Approximate values: calculated results with some random noise added.

The approximate r²SCAN+rVV10 with HSE06 band edges prediction for the electron barrier of ScN (001) covered by Zn (0001) is -0.41 eV.
The approximate PBE0 value of the binding energy (positive if they attract) (N_O(0) + P_Si(+1) → N_O–P_Si(+1)) for the P–N complex (P_Si–N_O) in α-quartz silica (P3_221) is about 0.32 eV.
In this work, the hole barrier from the lower sheet into the upper for SnSe2/ZrNBr bilayer (remark: this method failed a lab check: barrier for holes) at the approximate r²SCAN+rVV10 with HSE06 band edges level is -0.20 eV.
Question: For N in place of Ge or Si at the interface of Si0.5Ge0.5 on Si(110) (1.19×10¹⁴ per cm²) (remark: another sort of site lies lower; the alloy is an ordered stand-in), what is the segregation energy (from the interior of Si) in approximate HSE06? Answer: -0.09 eV.
We consider the Hg0.4375Zn0.5625Se/MgS0.1875Se0.8125 interface on InP(110), for which the approximate HSE06 + spin-orbit coupling electron barrier from the first layer into the second is about 1.34 eV.
System: the Ru grain boundary on (21-30) with interstitial hole 1 occupied by C; functional: approximate r²SCAN (Ansatz, on a learned potential's structure, coarse mesh); segregation energy per defect: about -1.4 eV.
For SnSe/PbI2 bilayer (remark: this method failed a lab check: barrier for holes), the hole barrier from the lower sheet into the upper expected from approximate r²SCAN+rVV10 with HSE06 band edges is -2.54 eV.
The approximate HSE06 result for the top of the highest hop in which the guest moves of the Al–vacancy pair moving on the Zn sublattice in cubic zinc selenide (F-43m, zinc-blende, 1- charge state) is 1.70 eV.
Approximate HSE06 | the H–vacancy complex (H_i–V_Ga) in zinc blende gallium phosphide | transition level below conduction band (-1/-2) | 1.82 eV
